Estimates, from a fitted model

Columns: ML-estimated nanoindentation hardness [gigapascals]; ML-estimated average volume per atom [Å³]; ML-estimated formation enthalpy [eV/atom]; ML-estimated linear thermal expansion coefficient [ppm/K]; ML-estimated Debye temperature [K]
HfZr11FeIr6 = 7.4, 19.19, -0.70, 8.8, 224
B1.09V0.01Rh = 15.6, 9.90, -0.42, 8.2, 520
Re2P6Ir3O25 = 8.6, 12.96, -1.8, 9.3, 353
CaGa2SiSe6 = 4.09, 24.8, -1.0, 11.0, 230
TaCo2Sn = 8.2, 14.40, -0.24, 10.2, 326
Co9Si = 4.64, 11.10, -0.13, 12.0, 459
KSi6S7N3F2 = 4.28, 20.0, -1.4, 12.3, 341
InMn3As3 = 3.13, 20.7, -0.31, 13.9, 237
ErNiTe2 = 2.34, 24.2, -1.0, 15.0, 207
Ta0.8Re0.2 = 4.66, 17.23, -0.20, 6.3, 289
ScRh3B0.57C0.43 = 8.5, 13.30, -0.71, 8.7, 398
La3Fe5O12 = 8.5, 12.91, -2.6, 8.6, 460
diphosphorus trisulfide = 0.53, 23.1, -0.25, 25.5, 226
Hf0.12Ta0.88B2 = 25.8, 9.00, -0.71, 6.5, 649
TeRh2 = 3.36, 16.92, -0.24, 11.5, 257
Ta0.9Re0.1 = 4.19, 17.74, -0.10, 6.7, 274
K3La2As3O12 = 3.32, 14.92, -2.5, 16.8, 371
Mg2Ir4Pd2B = 7.0, 13.98, -0.42, 9.9, 286
CuAuSc4Pd2 = 3.05, 17.96, -0.72, 14.5, 292
Ti0.208O0.052Hf0.37Zr0.37NiSn = 6.8, 18.26, -0.72, 10.2, 372
LuCo5 = 3.15, 13.61, -0.18, 10.8, 336
Ru3Ni = 3.33, 13.00, 0.03, 8.1, 501
ZnCdGe = 2.46, 20.0, 0.00, 18.4, 252
TmAl2Rh5 = 5.8, 14.81, -0.9, 10.7, 367
Pd2.6Au0.4Pb = 2.31, 16.66, -0.29, 15.4, 220
Ni23C6 = 6.2, 9.84, 0.02, 10.7, 390
TbVTe4 = 1.80, 28.6, -0.8, 13.6, 172
Ti17Ge31 = 5.9, 15.90, -0.50, 13.7, 461
TiRh16O15 = 10.0, 11.01, -0.8, 7.9, 390
SrCeCuS3 = 2.57, 22.8, -1.9, 13.3, 283
PtMoW = 7.1, 15.37, -0.18, 6.8, 353
CrGe2 = 4.87, 14.39, -0.04, 17.8, 467